However they are worded, all statements below give machine-learned estimates of the named method's results, not calculations or measurements. Some random noise has been added.

The ML-r2SCAN value of the segregation energy per dopant atom for N on the Si sublattice at an interface site in the LaB6/Si(111) stack (remark: an idealized interface) is -2.5 eV.
Modelling the MoNi3/Si(110) heterointerface hosting one C atom in an interstitial position (remark: an idealized interface) with ML-r2SCAN, one finds that the dopant segregation energy (best interface site relative to the semiconductor interior, negative if the interface is preferred) is about -1.8 eV.
Next is vanadium at an interstitial site sitting between the amorphous Ta0.7La0.3O2.2 film and the Si(001) surface (remark: an idealized interface; a learned potential made the glass), where ML-r2SCAN puts the segregation energy per dopant atom at -0.9 eV.
In ML-r2SCAN, the segregation energy (dopant energy at the best interface site minus that inside the semiconductor) associated with the Er5Si3/Si(001) heterointerface hosting an interstitial Cr atom (remark: an idealized interface) is about -2.2 eV.
For Se on the Si sublattice at the Pb (fcc)/Si(110) interface (remark: an idealized interface), the bulk-to-interface transfer energy (dopant energy at the best interface site minus that in the semiconductor) expected from ML-r2SCAN is about -2.5 eV.
Going by ML-r2SCAN, the segregation energy (energy change on moving the dopant from inside the semiconductor to its most stable interface site) for one Sb atom in place of a host Si atom at the IrO2/Si(111) interface (remark: an idealized interface) should be about -2.1 eV.
In this work, the segregation energy (energy change on moving the dopant from inside the semiconductor to its most stable interface site) for the N_Ge substitutional defect in the interfacial region of LaCu2/Ge(110) (remark: an idealized interface) at the ML-r2SCAN level is about -1.6 eV.
The entry for a single W interstitial at the plane of contact between Sb and Si(111) (remark: an idealized interface) records the ML-r2SCAN segregation energy per dopant atom as -0.8 eV.
Note that the ML-r2SCAN best-site segregation energy for Se occupying one Si site at the interface between Hf4CuSi4 and Si(110) (remark: an idealized interface) is about -3.3 eV.
If ML-r2SCAN is used for one Pd atom in an interstitial position at the interface of Si(111) with an overlayer of Bi (arsenic type) (remark: an idealized interface), the resulting segregation energy (dopant energy at the best interface site minus that inside the semiconductor) is about -1.03 eV.
If ML-r2SCAN is used for the Ru_i defect at the interface between Mo and Si(110) (remark: an idealized interface), the resulting bulk-to-interface transfer energy (dopant energy at the best interface site minus that in the semiconductor) is about -2.75 eV.
